Neural-network predictions for known or invented materials (not simulated directly)

PtCoO2(0001) on BiSe2(100) | ML-r²SCAN+rVV10 with HSE06 band edges (remark: this method failed a lab check) | n-type Schottky barrier height 0.55 eV
ScPt(110) on orthorhombic SnTe(100) | ML-r²SCAN+rVV10 with HSE06 band edges (remark: this method failed a lab check) | n-type Schottky barrier height 0.06 eV
Al(111) on ZrSiO4(110) | ML-r²SCAN+rVV10 with HSE06 band edges (remark: this method failed a lab check) | n-type Schottky barrier height 1.29 eV
Pm-3m NiAl(110) on Pnma NdGaO3(001) | ML-r²SCAN+rVV10 with HSE06 band edges (remark: this method failed a lab check; 4f levels left out) | n-type Schottky barrier height 1.87 eV